All values below are estimates from a machine-learned model of what the named method would give, not calculations or measurements. Some random noise has been added.

The surrogate HSE06 stepwise interstitial binding energy for the defect in Si (Fd-3m) made by adding the B_i defect to a single Bi2V defect (remark: all defects neutral) is 5.14 eV.
For a system consisting of a defect pair in germanium with the Pt-on-Ge substitution next to a substitutional Cl atom, the surrogate HSE06 pair binding energy (energy of the isolated neutral defects minus that of the neutral pair) is 1.03 eV.
We report the surrogate HSE06 pair binding energy (neutral charge states, negative if unbound) for the Ta_i defect directly beside the Co_Ge substitutional defect in Ge as 2.5 eV.
With the surrogate HSE06 functional, the neutral-pair binding energy (positive when the pair is more stable than its separate neutral parts) for the first-neighbour pair formed by a single In atom replacing Si and Ag at a site normally held by Ge in SiGe, ordered as zinc blende (the real alloy is random) works out to 0.8 eV.
Next is a dopant-vacancy complex of composition N3V in germanium with the C_i defect attached, where surrogate HSE06 puts the incremental binding energy (separate cluster and interstitial minus the combined complex, all neutral) at 3.2 eV.
The surrogate HSE06 functional places the defect-pair binding energy (all species neutral, positive for attraction) for a defect pair in Si (Fd-3m) with substitutional Sc next to Ca on the Si sublattice at 2.62 eV.
As for a vacancy and Sr on a host lattice site side by side in Si, the neutral binding energy (referenced to the two isolated neutral defects, positive if pairing is favoured) with surrogate HSE06 comes out at 3.0 eV.
In the surrogate HSE06 description of interstitial Zn attached to a cluster of four Zn substituted next to a vacancy in germanium (remark: all defects neutral), the interstitial-to-cluster binding energy is about 2.7 eV.
For a pair of adjacent defects in Ge comprising one Zr atom in an interstitial position and Fe occupying one Ge site, the surrogate HSE06 neutral binding energy (referenced to the two isolated neutral defects, positive if pairing is favoured) is 2.6 eV.
The surrogate HSE06 functional places the pair stabilization energy (energy saved by combining two neutral defects into a neutral complex) for the nearest-neighbour configuration of Sn on the Si sublattice and a single Cr atom replacing Ge in SiGe, ordered as zinc blende (the real alloy is random) at about 0.5 eV.
With surrogate HSE06, the neutral-state binding energy for a pair of adjacent defects in Si comprising substitutional C on the Si site and Sb substituting for Si is 0.1 eV.
Question: For a defect pair in Si with one Hf atom in an interstitial position next to F occupying one Si site, what is the pair stabilization energy (energy saved by combining two neutral defects into a neutral complex) in surrogate HSE06? Answer: about 2.3 eV.
This section concerns a vacant site bordered by four As in substitutional positions in Si after capturing an interstitial F atom, whose attachment energy (one extra neutral interstitial joining a neutral cluster, positive if bound) in surrogate HSE06 is 0.5 eV.
When Se substituting for Si paired with B on the Si sublattice at nearest-neighbour distance in SiGe, ordered as zinc blende (the real alloy is random) is treated with surrogate HSE06, the pair stabilization energy (energy saved by combining two neutral defects into a neutral complex) is 1.4 eV.
